Estimates for ideal, clean interfaces

P212121 KAs(010) on I-42d CuInS2(101) by ML-predicted r2SCAN+rVV10 -> work of separation 0.47 J m⁻²
fcc Rh (111)/hexagonal Ti (0001) by ML-predicted r2SCAN+rVV10 -> work of separation 6.19 J m⁻²
cubic LaPb<sub>3</sub> (110)/trigonal Ti<sub>3</sub>O (10-11) by ML-predicted r2SCAN+rVV10 -> work of separation 2.51 J m⁻²
Pnma Pt2Ge3(100) on Pm-3m TmIn3(100) by ML-predicted r2SCAN+rVV10 -> work of separation 2.51 J m⁻²
HfO<sub>2</sub> (001) (baddeleyite structure) covered by In (101) by ML-predicted r2SCAN+rVV10 (remark: this method failed a lab check: a work of adhesion's change between two substrates) -> work of separation 0.66 J m⁻²
monoclinic CoGe (100)/hexagonal Cr<sub>2</sub>AlC (0001) by ML-predicted r2SCAN+rVV10 -> work of separation 4.3 J m⁻²
Pnma Cr3C2(100) on P6/mmm SrAg5(10-10) by ML-predicted r2SCAN+rVV10 -> work of separation 2.31 J m⁻²
tetragonal Mn<sub>2</sub>Au (001)/tetragonal MgF<sub>2</sub> (100) by ML-predicted r2SCAN+rVV10 (remark: this method failed a lab check: work of separation) -> work of separation 0.5 J m⁻²